- BaSiF6(11-20)/tetragonal MoO2(100) junction, fit 2: ML-r2SCAN+rVV10 (remark: this method failed a lab check) work of separation 0.45 J/m²
- Fm-3m TmN(100) on Fm-3m Mg2Sn(111): ML-r2SCAN+rVV10 (remark: this method failed a lab check) work of separation 0.95 J/m²
- KBr(100)/HfGe2(001) junction: ML-r2SCAN+rVV10 (remark: this method failed a lab check) work of separation 0.38 J/m²
- rhombohedral Al2O3(0001)/BaZrN2(001) junction: ML-r2SCAN+rVV10 (remark: this method failed a lab check) work of separation 2.12 J/m²
- ZrS(001)/hexagonal GaN(11-20) junction: ML-r2SCAN+rVV10 (remark: this method failed a lab check) work of separation 1.13 J/m²
- NdHg(100)/Nb5Te4(110) junction, fit 2: ML-r2SCAN+rVV10 (remark: this method failed a lab check) work of separation 1.67 J/m²
- TaNi3(100)/InGaZnO4(11-20) junction: ML-r2SCAN+rVV10 (remark: this method failed a lab check) work of separation 2.36 J/m²
- PdAs2(100)/AlAs(100) junction, fit 2: ML-r2SCAN+rVV10 (remark: this method failed a lab check) work of separation 1.55 J/m²
- MoB(001)/GaAs(111)B junction: ML-r2SCAN+rVV10 (remark: this method failed a lab check) work of separation 2.17 J/m²
- Cr2AlC(0001)/AgYTe2(001) junction: ML-r2SCAN+rVV10 (remark: this method failed a lab check) work of separation 2.12 J/m²
- La2BiO2(101)/SrTiO3(100) junction: ML-r2SCAN+rVV10 (remark: this method failed a lab check) work of separation 1.69 J/m²
- Lu2O3(110)/BaS(100) junction: ML-r2SCAN+rVV10 (remark: this method failed a lab check) work of separation 0.79 J/m²